| formula | space group | method | remark | result |
|---|---|---|---|---|
| BaMg₂Rh₂ | I4/mmm, No. 139 | ML-r2SCAN | - | C11 103 GPa |
| Ca₃BeSe₂O₂ | P1̄, No. 2 | ML-r2SCAN | - | ΔE to next CB 0.3 eV |
| Ta₂NbNi | P4mm, No. 99 | ML-r2SCAN | - | C33 282 GPa |
| TiAl (101)/MoSi-terminated Mo₅Si₃ (110) (W5Si3 type) stack | - | ML-r2SCAN+rVV10 | this method failed a lab check | wetting angle θ 17 deg |